crystal & space group & functional & reflectance at a wavelength of 450 nm [%] \\
\hline
Sc8As4Se3S & R-3m & ML-r2SCAN+rVV10 & 31.9 \\
Cr$_{20}$H$_{20}$F$_6$AsSe$_{12}$ & P1 & ML-r2SCAN+rVV10 & 27.5 \\
SnNi$_2$Gd & Pmma & ML-r2SCAN & 48.8 \\
Ir$_9$Mn$_3$Zr$_4$Dy$_2$ & P6/mmm & ML-r2SCAN & 54.2 \\
Ta16Ti3In3B34 & I-4m2 & ML-r2SCAN & 50.7 \\
IrMo$_3$V$_4$ & P4/mmm & ML-r2SCAN & 58.6 \\
GaCu$_2$Sc$_3$ & P4/mmm & ML-r2SCAN & 41.8 \\
Mn$_2$LaP$_2$ & I4/mmm & ML-r2SCAN & 39.8 \\
DyBe2B2C & I4/mmm & ML-r2SCAN & 34.8 \\
Ga$_4$PdNiSc$_2$ & Amm2 & ML-r2SCAN & 47.1 \\
Nb$_2$HfGe$_6$ & C222 & ML-r2SCAN & 56.2 \\
Au$_2$Ag$_3$Ca$_4$ & P$\bar{3}$m1 & ML-r2SCAN & 64.5 \\
Pd$_6$WNb & P4/mmm & ML-r2SCAN & 61.8 \\
La3Rh2Hf4 & C2/m & ML-r2SCAN & 52.9 \\
Pd$_2$RhGe$_3$ & Im$\bar{3}$m & ML-r2SCAN & 53.5 \\
MgV3Ir4 & P4/mmm & ML-r2SCAN & 60.6 \\
PtZnAl$_2$ & Fm$\bar{3}$m & ML-r2SCAN & 61.4 \\
Mn$_3$Cu$_2$La & P6/mmm & ML-r2SCAN & 48.7 \\
Ga$_6$PdLa & P4/mmm & ML-r2SCAN & 59.0 \\
InTi4N6 & Cmcm & ML-r2SCAN & 38.7 \\
Mg12Zn2In2IrPt & P-3m1 & ML-r2SCAN & 71.6 \\
Zn$_5$Ir$_4$Sc & P4/mmm & ML-r2SCAN & 50.3 \\
Pd$_4$PtIr$_3$Ca$_2$ & Cm & ML-r2SCAN & 58.6 \\
InNa & Fm$\bar{3}$m & ML-r2SCAN+rVV10 & 70.2 \\
Y2ScP3 & P-3m1 & ML-r2SCAN & 35.7 \\
Al$_2$Ga$_3$Ag$_3$ & C2/m & ML-r2SCAN & 73.3 \\
Bi$_7$Sb$_3$ & R3m & ML-r2SCAN+rVV10 & 79.5 \\
Au2TiAl & Fm-3m & ML-r2SCAN & 45.9 \\
ZrTcCu & Imma & ML-r2SCAN & 59.5 \\
Rh$_6$CuSc$_5$ & Cmmm & ML-r2SCAN & 38.8 \\
CaGa3Sn21Ir15Rh & P4/nmm & ML-r2SCAN & 45.3 \\
InNi4Al8 & I4/mmm & ML-r2SCAN & 55.0 \\